Machine-learning estimates for possibly hypothetical materials:

ML-r2SCAN with HSE06's shift gives Ta–Hf–O glass (22.2 at.% Ta, 7.4 at.% Hf and 70.4 at.% O) (remark: a learned potential made the glass; this method failed a lab check) a predicted optical band gap Eg from the Tauc plot of 4.7 eV.